ML estimates for materials that may not exist.

With ML-r2SCAN meta-GGA, we obtain for BaAuSi5 (P4/mmm) a density of states at the Fermi level with spin-orbit coupling of 0.280 per eV per atom. Calculations on Cu3Ag11 (Immm) with ML-r2SCAN meta-GGA yield a highest plasma frequency ω_p in any direction of 8.30 eV. With ML-r2SCAN meta-GGA, we obtain for orthorhombic PrBi2O4Br (Fdd2) a F_vib(100 K) of 40.2 meV atom⁻¹. With ML-r2SCAN meta-GGA, we obtain for orthorhombic Sr2MgIr2Ti (Ibam) an optical reflectivity R at 633 nm of 51.9 %. Calculations on trigonal BeTiO3 (P-3m1) with ML-r2SCAN meta-GGA yield an in-plane (ab) electron effective mass of 2.34 m_e. With ML-r2SCAN meta-GGA, we obtain for monoclinic Ca3Pt4Ga7 (C2/m) an ε_2 at 1.5 eV excluding the intraband (Drude) term of 29.6. Calculations on Zr2NbGa2 (P4/mbm) with ML-r2SCAN meta-GGA yield a minimum plasma frequency of 2.62 eV. With ML-r2SCAN meta-GGA, we obtain for Sc2Pd2Ga (Immm) a hyperbolic bandwidth of 0.000 eV.